Estimated by a model fitted to DFT

crystal & space group & system & method & migration barrier [eV] \\
\hline
ZrO2 (zirconium oxide) & P21/c, #14 & interstitial cobalt diffusion, monoclinic, net charge 0 & estimated r²SCAN & 2.05 \\
La2O3 (lanthanum(III) oxide) & P-3m1, #164 & interstitial palladium diffusion, hexagonal, singly positive & estimated HSE06 & 0.79 \\